# Predictions of a model fitted to DFT

crystal & space group & functional & refractive index at 589 nm (along c) \\
\hline
GaLiTe2 & I-42d, tetragonal & ML-r2SCAN+rVV10 shifted to the HSE06 gap & 2.83 \\
CdIr2NpO6 & P-1 & ML-r2SCAN+rVV10 shifted to the HSE06 gap & 2.88 \\
CoZn2Sn3(PO4)6 & Cc & ML-r2SCAN+U shifted to the HSE06 gap & 1.72 \\
Nb3Bi3SbMoO16 & Immm, orthorhombic & ML-r2SCAN+U shifted to the HSE06 gap & 2.60 \\
C12H17BrRu3O6 & Fdd2 & ML-r2SCAN+rVV10 shifted to the HSE06 gap & 1.99 \\
PtZn3Sm4Ba4O15 & P6_3mc, hexagonal & ML-r2SCAN shifted to the HSE06 gap & 2.07 \\
Bi3Sn4MgRb3P2 & C222_1, orthorhombic & ML-r2SCAN+rVV10 shifted to the HSE06 gap & 4.12 \\
NaGd4H3Br8 & Pm & ML-r2SCAN+rVV10 shifted to the HSE06 gap & 2.11 \\